Machine-learning estimates for possibly hypothetical materials

magnesium orthosilicate in Pnma was studied in ML-DFT-r2SCAN, where its electronic permittivity equals 2.73.

zinc metastannate in P-31c was studied in ML-DFT-r2SCAN, where its electronic permittivity by r2SCAN equals 4.25.

Be3Sc2Al8Te8S10 in R-3m was studied in ML-DFT-r2SCAN, where its electronic permittivity by r2SCAN equals 5.89.

AgBiSeF2 in Cmcm was studied in ML-DFT-r2SCAN, where its electronic permittivity equals 5.93.